Estimates, from a fitted model

For each compound: ML-estimated thermal conductivity κ [W/(m K)]; ML-estimated Debye temperature [kelvin]; ML-estimated formation enthalpy [eV/atom]; ML-estimated shear modulus [GPa]; ML-estimated bulk modulus B [GPa]
Yb5In2As6 (Pbam), 1.71 210 -1.05 32.1 70
MnMgO2, 8.7 670 -2.58 86 160
GdAl3, 25.6 360 -0.45 48.0 73
Fe3As2Se5S, 1.80 220 -0.32 19.0 35
Mg2Ge0.84Si0.16, 3.98 490 -0.34 46.8 54
Mg0.3Ca0.7Te, 2.12 240 -1.62 25.4 41
Nb2PO2, 9.7 450 -2.09 95 190
Ba2PN3, 2.80 310 -1.15 37.8 80